Task: estimate the ML-hybrid DFT (HSE06) result for the point defect N<sub>S</sub> in orthorhombic TlGeS<sub>2</sub> [Pnma] (remark: further charges may be stable).
Answer: (0/-) thermodynamic transition level above the valence band edge 0.53 eV

Task: estimate the ML-hybrid DFT (HSE06) result for the point defect Nb<sub>La</sub> in monoclinic LaB<sub>3</sub>O<sub>6</sub> [C2/c] (remark: further charges may be stable).
Answer: (0/-) thermodynamic transition level above the valence band edge 5.21 eV

Task: estimate the ML-r²SCAN with HSE06 band edges result for the point defect Mn<sub>Zn</sub> in tetragonal Sr<sub>2</sub>ZnN<sub>2</sub> [I4/mmm] (remark: further charges may be stable).
Answer: (0/-) thermodynamic transition level above the valence band edge 1.22 eV

Q: What does ML-hybrid DFT (HSE06) give for the point defect Nb<sub>Sn</sub> in rhombohedral SnS<sub>2</sub> [R-3m] (remark: further charges may be stable)?
A: The (0/-) thermodynamic transition level above the valence band edge is 2.17 eV.